Surrogate-model predictions

ML-r²SCAN+rVV10 predicts that Fe(110) on PdSi(111) (MnP structure) (remark: this method has passed no lab check, and failed one on pairs that react) has a work of separation of 3.7 J/m².
ML-r²SCAN+rVV10 gives V8N(100)/BaSe3(101) (remark: this method failed a lab check: work of separation) a work of separation of 3.56 J/m².
ML-r²SCAN+rVV10 gives CaAg(001)/Cu2HgSiTe4(001) (remark: this method failed a lab check: work of separation) a work of separation of 1.46 J/m².
ML-r²SCAN+rVV10 gives Mo3B2(201)/TiRu(110) a work of separation of 5.36 J/m².
ML-r²SCAN+rVV10 predicts that Ru2Si(001)/CsICl2(01-12) (remark: this method failed a lab check: work of separation) has a work of separation of 1.5 J/m².
ML-r²SCAN+rVV10 gives CdTe(110)/AlGaAs2(100) [zincblende (110)] a work of separation of 0.55 J/m².
ML-r²SCAN+rVV10 predicts that Lu2Sn2O7(110)/ferroelectric orthorhombic HfO2(110) has a work of separation of 2.18 J/m².
ML-r²SCAN+rVV10 predicts that Fd-3m HfMo2(100) on Fd-3m Bi2Ru2O7(111) has a work of separation of 4.66 J/m².
ML-r²SCAN+rVV10 gives Pd2Ge(11-21)/Ho2O2Se(01-11) (remark: this method failed a lab check: work of separation) a work of separation of 1.14 J/m².
ML-r²SCAN+rVV10 predicts that Pd20Te7(01-12)/FePt(001) has a work of separation of 3.41 J/m².
ML-r²SCAN+rVV10 gives I4/mcm Ir3Si(001) on Pm-3m Cu3Au(100) a work of separation of 4.95 J/m².
ML-r²SCAN+rVV10 predicts that NbRuSb(100)/InGaSb2(112) [zincblende (110)] has a work of separation of 1.45 J/m².
ML-r²SCAN+rVV10 gives SrS2(112)/BaZnF4(010) a work of separation of 0.88 J/m².
ML-r²SCAN+rVV10 gives Pd(111) on YB-ended YB2(11−21) (aluminium diboride structure) (remark: this method has passed no lab check, and failed one on pairs that react) a work of separation of 4.14 J/m².
ML-r²SCAN+rVV10 predicts that TaAs(001)/BaGeO3(001) (remark: this method failed a lab check: work of separation) has a work of separation of 1.13 J/m².
ML-r²SCAN+rVV10 gives cubic C(110)/BiO2(111) a work of separation of 2.84 J/m².
ML-r²SCAN+rVV10 gives Pt3Ge(101)/PaIr3(100) a work of separation of 3.83 J/m².
ML-r²SCAN+rVV10 gives P4/nmm PrOCl(001) on P2/c ScTaO4(110) a work of separation of 0.39 J/m².
ML-r²SCAN+rVV10 gives As2Se3(010)/SrBiO3(010) a work of separation of 0.77 J/m².
ML-r²SCAN+rVV10 gives PtS(001)/Rb2SnCl6(100) a work of separation of 0.28 J/m².
ML-r²SCAN+rVV10 predicts that CaGeN2(110)/HfSe2(0001) has a work of separation of 0.4 J/m².
ML-r²SCAN+rVV10 gives Zr3Al3C5(0001)/SrAg5(10-10) a work of separation of 2.04 J/m².
ML-r²SCAN+rVV10 predicts that the Au(001)/AlN(10−10) interface (remark: this method failed its lab check) has a work of separation of 1.87 J/m².
ML-r²SCAN+rVV10 gives W(110) on Zr-ended ZrB2(0001) (aluminium diboride structure) (remark: this method has passed no lab check, and failed one on pairs that react) a work of separation of 4.96 J/m².
ML-r²SCAN+rVV10 predicts that ZrSi(010)/Ti2GaC(0001) has a work of separation of 4.42 J/m².
ML-r²SCAN+rVV10 gives P63/mmc Ti3Al(0001) on Pm-3m BaMoO3(110) a work of separation of 2.97 J/m².
ML-r²SCAN+rVV10 predicts that HoHg(100)/TiS3(001) (remark: this method failed a lab check: work of separation) has a work of separation of 3.47 J/m².
ML-r²SCAN+rVV10 predicts that P63/mmc Ho(10-10) on C2/m NbSb2(20-1) has a work of separation of 2.49 J/m².
ML-r²SCAN+rVV10 gives Ir(111) on TiC(001) (rock salt structure) (remark: this method has passed no lab check, and failed one on pairs that react) a work of separation of 3.47 J/m².
ML-r²SCAN+rVV10 predicts that Ti2O(10-10)/ScPO4(110) (remark: this method failed a lab check: work of separation) has a work of separation of 2.03 J/m².
ML-r²SCAN+rVV10 gives TiIr3(110)/Ta2GaC(0001) a work of separation of 6.37 J/m².
ML-r²SCAN+rVV10 gives Ar(111)/AlPO4(0001) a work of separation of 0.2 J/m².